Machine-learning estimates for real and hypothetical materials (not first-principles results).

Compound, Space group, Functional, Bulk modulus [GPa]
ErMgAu, P-62m, ML-r²SCAN, 80
NaCu6Ni, I4/mmm, ML-r²SCAN, 112
Pd4CoAs, I422, ML-r²SCAN, 167
Hf7Sc2Ga3Sn7N19, P1, ML-r²SCAN, 85
Ce2FeCo4B4, Fmmm, ML-r²SCAN, 190
Ag2CdGeS4, Pc, ML-r²SCAN+rVV10, 61
HfPt3Zn2, P4/mmm, ML-r²SCAN, 197
Sc4AlP2Bi, P-6m2, ML-r²SCAN, 81
CsPd2Se2, I4/mmm, ML-r²SCAN, 36
MgCaCu2O4, P-3m1, ML-r²SCAN+U, 127
Rh2CuSi, Cmcm, ML-r²SCAN, 222
Y3AgZn8, R3m, ML-r²SCAN, 81
La3Ge2, R-3, ML-r²SCAN, 48
Ba2MgBeO8, P-1, ML-r²SCAN+rVV10, 78
Y2AgSn9, Immm, ML-r²SCAN, 60
Y4Ru3Rh, P4/mmm, ML-r²SCAN, 121